Properties predicted by machine learning for known or invented materials.

- Ir (111)/SrO-terminated SrTiO3 (001) (cubic perovskite type) interface: ML-r2SCAN+rVV10 (remark: this method failed a lab check) work of separation 0.90 J/m²